ML estimates for known or invented materials (not simulated directly).

ML-DFT (r2SCAN) predicts that AlGaSe$_6$Zn$_3$ in R3, rhombohedral has an ε$_{inf}$ of 6.16. ML-r2SCANh gives Sr4Ti5Si4S22 in C2/m an ε$_{inf}$ of 6.33. ML-DFT (r2SCAN) predicts that AlGaS$_2$ in R3m, rhombohedral has a r2SCAN electronic dielectric constant of 5.67. ML-DFT (r2SCAN) predicts that GdRuZnB6 in P-1 has a r2SCAN electronic dielectric constant of 19.3. ML-hybrid DFT (HSE06) predicts that Co$_2$F$_6$Mg in Cmcm, orthorhombic has an ε$_{inf}$ of 2.22. ML-DFT (r2SCAN) gives FeO$_2$Tl in C2/c, monoclinic a r2SCAN electronic dielectric constant of 5.77. ML-r2SCAN and HSE06 gives Be$_4$N$_3$P$_3$ in Pmma, orthorhombic an ε$_{inf}$ of 6.31. ML-r2SCANh gives Ca$_2$GdO$_6$Ru in Pc, monoclinic an ε$_{inf}$ of 4.82. ML-hybrid DFT (HSE06) predicts that O$_9$P$_3$Sb in Cc, monoclinic has an ε$_{inf}$ of 2.72. ML-DFT (r2SCAN) gives Ag$_4$S$_7$Si$_2$Zn in Cc, monoclinic an ε$_{inf}$ of 5.95. ML-DFT (r2SCAN) predicts that DyK$_3$O$_6$Sb$_2$ in P$\bar{3}$m1, trigonal has a r2SCAN electronic dielectric constant of 3.39. ML-DFT (r2SCAN) predicts that Co$_2$MgMo$_6$S$_{12}$Ti in C2, monoclinic has a r2SCAN electronic dielectric constant of 14.5. ML-r2SCAN and r2SCAN+rVV10 predicts that BaF$_{12}$V$_2$ in C2, monoclinic has an ε$_{inf}$ of 2.47. ML-r2SCAN+U and HSE06 predicts that CrIn$_2$O$_8$W in R32, rhombohedral has an ε$_{inf}$ of 5.37. ML-hybrid DFT (HSE06) gives FeO$_{12}$Sc$_2$TiV$_4$ in P6$_3$/mmc, hexagonal an ε$_{inf}$ of 5.75. ML-r2SCAN and r2SCAN+rVV10 gives Ba$_4$Bi$_2$CaLi$_{10}$Sb$_6$ in C2, monoclinic an ε$_{inf}$ of 10.3. ML-hybrid DFT (HSE06) predicts that C$_{17}$H$_{14}$NOP in P$\bar{1}$, triclinic has an ε$_{inf}$ of 2.96. ML-DFT (r2SCAN) gives GaLiO$_4$Si in R3, rhombohedral an ε$_{inf}$ of 2.67. ML-DFT (r2SCAN) predicts that Bi$_4$Li$_{15}$S$_{30}$Sc$_5$Y$_6$ in C2/m, monoclinic has a r2SCAN electronic dielectric constant of 6.32. ML-hybrid DFT (HSE06) gives barium pyrovanadate in P2$_1$/c, monoclinic an ε$_{inf}$ of 3.28. ML-HSE06, on the structure from r2SCANh gives KSbTe$_2$ in Fd$\bar{3}$m, cubic an ε$_∞$ (HSE06) of 11.8. ML-DFT (r2SCAN) predicts that Mo$_3$O$_{14}$V$_2$ in P$\bar{1}$, triclinic has a r2SCAN electronic dielectric constant of 5.62. ML-r2SCAN and r2SCAN+rVV10 predicts that OS$_2$SeSr$_8$Te$_4$ in P2/m, monoclinic has an ε$_{inf}$ of 4.95. ML-DFT (r2SCAN) gives Cu$_8$O$_{24}$Pb$_7$Sn in I4$_1$/acd, tetragonal an ε$_{inf}$ of 7.00. ML-DFT (r2SCAN) predicts that boron in Pnnm, orthorhombic has an ε$_{inf}$ of 10.9. ML-hybrid DFT (HSE06) predicts that HfS$_5$Sc$_2$ in Pnma, orthorhombic has an ε$_{inf}$ of 8.3. ML-DFT (r2SCAN) predicts that Al$_2$MgN$_4$Si in Pc, monoclinic has an ε$_{inf}$ of 4.15. ML-hybrid DFT (HSE06) predicts that HfO$_2$Se$_4$Sr$_2$Zr in P$\bar{3}$m1, trigonal has an ε$_{inf}$ of 6.37. ML-DFT (r2SCAN) predicts that HgO$_5$SbTi in Pmc2$_1$, orthorhombic has an ε$_{inf}$ of 5.26. ML-DFT (r2SCAN) gives K8Tl3Ta2O6F9 in I4mm a r2SCAN electronic dielectric constant of 2.99. ML-r2SCAN and r2SCAN+rVV10 predicts that niobium pentafluoride in Pnma, orthorhombic has an ε$_{inf}$ of 2.32. ML-r2SCAN and r2SCAN+rVV10 predicts that Ca$_6$O$_5$RaSi$_3$ in Pnnm, orthorhombic has an ε$_{inf}$ of 7.05.